Estimated by a model fitted to DFT

| Formula | Symmetry | Case | Functional | Result |
|---|---|---|---|---|
| zinc-blende ZnS | - | Ni on the Zn sublattice immediately neighbouring N on the S sublattice | surrogate HSE06 | binding energy of the complex formed via N_S(0) + Ni_Zn(+1) → N_S–Ni_Zn(+1) 0.77 eV |
| zinc-blende GaSb | F-43m | Sn_Ga-V_Ga complex | ML-HSE06 | neutral complex dissociation energy 1.03 eV |
| hafnon, HfSiO4 | - | N on the O sublattice in the first coordination shell of the Zn_Hf substitutional defect | estimated HSE06 | binding energy (attraction positive) for N_O(+5) + Zn_Hf(0) → N_O–Zn_Hf(+5) 2.86 eV |
| litharge-type SnO | - | C occupying one O site and an extra Li atom between lattice sites side by side | ML-estimated HSE06 | binding energy (positive if they attract) (between neutral defects) 0.28 eV |